Output of a DFT surrogate:

When the (0001) surface of trigonal ordered Na0.5Li0.5ScTe2 (P-3m1) is calculated with ML-r2SCAN+rVV10, the E_vac − E_VBM is 3.14 eV.
When the (100) surface of Cs4HfO4 (P21/c) is calculated with ML-DFT (r2SCAN), the E_vac − E_VBM is 2.90 eV.
We ran ML-DFT (r2SCAN) on the (010) surface of monoclinic MoNa3N3 (Cc) and found that its E_vac − E_VBM is 2.68 eV.
When the (0001) surface of rhombohedral Bi2OCl4 (R-3m) is calculated with ML-r2SCAN+rVV10, the E_vac − E_VBM is 7.79 eV.